# ML estimates

[ML-r²SCAN] V5ZnIr4 [P4/mmm, tetragonal]: resistivity times mean free path = 9.6 ×10⁻¹⁶ Ω m²
[ML-r2SCAN+rVV10] La6As3PS2 [C2/m, monoclinic]: resistivity times mean free path = 25.4 ×10⁻¹⁶ Ω m²
[ML-r²SCAN] Hf6Pd7Cu16 [Fm-3m, cubic]: resistivity times mean free path = 18.7 ×10⁻¹⁶ Ω m²
[ML-r²SCAN] Sc2Al3In4Ga4Ge8Ir3 [P4/mmm, tetragonal]: resistivity times mean free path = 22.1 ×10⁻¹⁶ Ω m²
[ML-r²SCAN] FeNi3Si4 [R3]: resistivity times mean free path = 46.8 ×10⁻¹⁶ Ω m²
[ML-r²SCAN] Zr7Pd3 [Immm]: resistivity times mean free path = 19.4 ×10⁻¹⁶ Ω m²
[ML-r²SCAN] Ba3Ag5Ta6 [Pmmn, orthorhombic]: resistivity times mean free path = 29.4 ×10⁻¹⁶ Ω m²
[ML-r²SCAN] W2RuPd [I4/mmm, tetragonal]: resistivity times mean free path = 8.0 ×10⁻¹⁶ Ω m²
[ML-r²SCAN] CaNb2Rh3 [P4/mmm, tetragonal]: resistivity times mean free path = 12.8 ×10⁻¹⁶ Ω m²
[ML-r²SCAN] SrHf2N3 [Immm]: resistivity times mean free path = 22.6 ×10⁻¹⁶ Ω m²
[ML-r2SCAN+rVV10] Sr3ZnAl [Cmcm]: resistivity times mean free path = 26.6 ×10⁻¹⁶ Ω m²
[ML-r²SCAN] CaRh5InAs2 [P4/mmm, tetragonal]: resistivity times mean free path = 17.1 ×10⁻¹⁶ Ω m²
[ML-r²SCAN] ZnSi12Al6 [P6_3/mmc, hexagonal]: resistivity times mean free path = 35.1 ×10⁻¹⁶ Ω m²
[ML-r²SCAN] Na24Hf5Al12HgN10 [P-3m1, trigonal]: resistivity times mean free path = 46.5 ×10⁻¹⁶ Ω m²
[ML-r2SCAN+rVV10] Y8IrAu2 [C2/m, monoclinic]: resistivity times mean free path = 35.5 ×10⁻¹⁶ Ω m²
[ML-r²SCAN] Cu3Ag4 [I4/mmm, tetragonal]: resistivity times mean free path = 8.6 ×10⁻¹⁶ Ω m²
[ML-r²SCAN] Pd7SnAs2 [I4/mmm, tetragonal]: resistivity times mean free path = 14.7 ×10⁻¹⁶ Ω m²
[ML-r²SCAN] BaTiW4 [F-43m, cubic]: resistivity times mean free path = 15.4 ×10⁻¹⁶ Ω m²
[ML-r²SCAN] TiRuRhGe [F-43m, cubic]: resistivity times mean free path = 19.6 ×10⁻¹⁶ Ω m²
[ML-r²SCAN] Zr4P2BiTe [I4/mcm]: resistivity times mean free path = 22.6 ×10⁻¹⁶ Ω m²
[ML-r2SCAN+rVV10] Mn8PtTe4Se3 [R-3m, rhombohedral]: resistivity times mean free path = 72 ×10⁻¹⁶ Ω m²
[ML-r²SCAN] Hf3Zn4Se [I4/mcm, tetragonal]: resistivity times mean free path = 20.4 ×10⁻¹⁶ Ω m²
[ML-r²SCAN] Mg14ZnSn [R-3m]: resistivity times mean free path = 13.0 ×10⁻¹⁶ Ω m²
[ML-r²SCAN] TiIr4Si2 [P4_2/mnm, tetragonal]: resistivity times mean free path = 18.2 ×10⁻¹⁶ Ω m²
[ML-r²SCAN] Hf2Ni3 [Fdd2, orthorhombic]: resistivity times mean free path = 20.1 ×10⁻¹⁶ Ω m²
[ML-r²SCAN] CaLu6Mg3Sc2Ge8 [P4/mbm, tetragonal]: resistivity times mean free path = 59.4 ×10⁻¹⁶ Ω m²
[ML-r²SCAN] Y6ZnGa2 [Immm, orthorhombic]: resistivity times mean free path = 53.0 ×10⁻¹⁶ Ω m²
[ML-r²SCAN] Ca3RuSn3 [C2/m, monoclinic]: resistivity times mean free path = 31.4 ×10⁻¹⁶ Ω m²
[ML-r²SCAN] Ba3Rh4In4 [Immm, orthorhombic]: resistivity times mean free path = 24.8 ×10⁻¹⁶ Ω m²
[ML-r²SCAN] PbAs2 [C2/m, monoclinic]: resistivity times mean free path = 32.7 ×10⁻¹⁶ Ω m²
[ML-r²SCAN] SrCaGa3Ge3Au8 [P21/m]: resistivity times mean free path = 20.0 ×10⁻¹⁶ Ω m²
[ML-r²SCAN] Mg5InTi4 [P4/mmm]: resistivity times mean free path = 27.2 ×10⁻¹⁶ Ω m²